- junction between SrTiO3 and CaSnO3 on a (001) KTaO3 substrate: an ML model of a dielectric-dependent hybrid with spin–orbit coupling (remark: this method failed a lab check) conduction band offset of CaSnO3 with respect to SrTiO3 0.39 eV
- CaSnO3/La0.5Y0.5LuO3 on SrSnO3(001): an ML model of a dielectric-dependent hybrid with spin–orbit coupling (remark: this method failed a lab check) conduction band offset of La0.5Y0.5LuO3 with respect to CaSnO3 3.06 eV
- junction between Ca0.5Pb0.5Zr0.5Hf0.5O3 and PbHfO3 on a (001) CaZrO3 substrate: an ML model of a dielectric-dependent hybrid with spin–orbit coupling (remark: this method failed a lab check) conduction band offset of PbHfO3 with respect to Ca0.5Pb0.5Zr0.5Hf0.5O3 -1.54 eV
- NaTaO3/BaZr0.5Ti0.5O3 on Sr0.5Pb0.5Zr0.25Ti0.75O3(001): an ML model of a dielectric-dependent hybrid with spin–orbit coupling (remark: this method failed a lab check) conduction band offset of BaZr0.5Ti0.5O3 with respect to NaTaO3 0.06 eV
- junction between Y0.5La0.5GaO3 and CaGe0.5Sn0.5O3 on a (001) KNbO3 substrate: an ML model of a dielectric-dependent hybrid with spin–orbit coupling (remark: this method failed a lab check) conduction band offset of CaSn0.5Ge0.5O3 with respect to La0.5Y0.5GaO3 -1.82 eV
- junction between LaIn0.75Sc0.25O3 and CaTi0.25Zr0.75O3 on a (001) KTaO3 substrate: an ML model of a dielectric-dependent hybrid with spin–orbit coupling (remark: this method failed a lab check) conduction band offset of CaZr0.75Ti0.25O3 with respect to LaSc0.25In0.75O3 -1.09 eV
- Y0.5Bi0.5Ga0.25Lu0.75O3/SrHf0.25Sn0.75O3 on LaScO3(001): an ML model of a dielectric-dependent hybrid with spin–orbit coupling (remark: this method failed a lab check) conduction band offset of SrHf0.25Sn0.75O3 with respect to Y0.5Bi0.5Ga0.25Lu0.75O3 -0.51 eV
- junction between β-Ga0.75Al1.25O3 and β-Ga1.25Al0.75O3 on a (001) β-Ga2O3 substrate: an ML model of a dielectric-dependent hybrid with spin–orbit coupling (remark: this method failed a lab check) conduction band offset of β-Al0.75Ga1.25O3 with respect to β-Al1.25Ga0.75O3 -0.47 eV